Estimates, from a fitted model

# ML-estimated band-gap energy [eV]; ML-estimated average atomic volume [Å³]
Cs2AgPS10 | 2.3, 27.8
SrTe0.6S0.4 | 3.6, 32.8
Ba2V2(SeO5)3 | 2.8, 14.64
CuTi2H2O6 | 2.7, 10.21
Zn0.87Hg0.13Te | 1.6, 28.6
KEuZrO4 | 3.7, 14.95
Nd2NiMnO6 | 1.5, 11.34
Tm1.98Mn0.02O3 | 5.0, 14.37
La3AlSnS7 [P63] | 2.5, 23.9
Rb2GeAs2 | 1.3, 33.3
WO2.95F0.05 | 3.0, 13.78
Sb2AsO5 | 3.5, 16.01
Pr3SnO7 | 4.3, 14.44
H2TeWO6 | 3.9, 12.21
RbSc2Ag3Te5 | 0.80, 28.6
Au3O | 1.3, 17.17